Surrogate-model predictions

Compound  Functional  Remark  W_sep [J/m^2]
Pt(001)/B-terminated TiB2(0001) (aluminium diboride structure)  estimated r2SCAN+rVV10  this method has passed no lab check, and failed one on pairs that react  5.07